Estimated by a model fitted to DFT

crystal & functional & work of separation per unit area [J/m2] \\
\hline
P42/nmc HfO2(001) on Pbca PdS2(001) & ML-estimated r2SCAN+rVV10 & 0.33 \\
Pnma Cs2S(101) on P-31m SrSb2O6(10-11) & ML-estimated r2SCAN+rVV10 & 0.47 \\